Estimates, from a fitted model

compound | ML-estimated heat conductivity [W/(cm K)]
Cr₀.₉₄In₀.₀₆SiTe₃ = 0.0104
LaYS3 = 0.0155
Ba₀.₁₅Sr₀.₈₅O = 0.0298
MgYb₀.₀₂Ge₀.₁₅Si₀.₈₅N₂O₀.₀₃ = 0.136
Cs₂KHoF₆ = 0.0114
BiB₆O₈Cl₅ = 0.0235
AlTe = 0.079
TmSbRu = 0.117
ZrN₀.₇₂₈As₀.₁₈₂ = 0.151
Co₂NbSe₂ = 0.0497
NaAg₃Se₂ = 0.00356
K₂C₂S₂O = 0.0116
Mg2Ge0.71Si0.29 = 0.0388
CsLaTe2 = 0.0122
thallium(I) nitrite = 0.0139
LiB₀.₉₈Nd₀.₀₂F₄ = 0.0293